C34H32N2O4 (space group P-1, triclinic) | ML-DFT-HSE06 (remark: without LO-TO splitting) | highest-frequency Γ mode without LO–TO splitting 3240 cm⁻¹
BaNiO2 (space group Pnma, orthorhombic) | ML-DFT-r2SCAN (remark: without LO-TO splitting) | highest-frequency Γ mode without LO–TO splitting 648 cm⁻¹
Co5C3 (space group Pmm2, orthorhombic) | ML-DFT-r2SCAN (remark: without LO-TO splitting) | highest-frequency Γ mode without LO–TO splitting 778 cm⁻¹
chalcopyrite MgSiSb2 | ML-HSEsol (remark: without LO-TO splitting) | highest-frequency Γ mode without LO–TO splitting 354 cm⁻¹
LiZr2O2 (space group R-3m, rhombohedral) | ML-DFT-r2SCAN (remark: without LO-TO splitting) | highest-frequency Γ mode without LO–TO splitting 529 cm⁻¹
CdIr2O6 (space group P-31m, trigonal) | ML-r2SCANh (remark: without LO-TO splitting) | highest-frequency Γ mode without LO–TO splitting 684 cm⁻¹
MnCoRhO6 (space group P1, triclinic) | ML-r2SCAN+U (remark: without LO-TO splitting) | highest-frequency Γ mode without LO–TO splitting 694 cm⁻¹
Gd3Y5O12 (space group I-43m) | ML-DFT-r2SCAN (remark: without LO-TO splitting) | highest-frequency Γ mode without LO–TO splitting 611 cm⁻¹